# Estimates from a network trained on simulations for known or invented materials (not first-principles results)

formula, symmetry, case, method, close anti-site pair energy [eV]
Ca4Pt, Cmce, "Pt and Ca on each other's sites, charge: 0", ML-r2SCAN, 3.1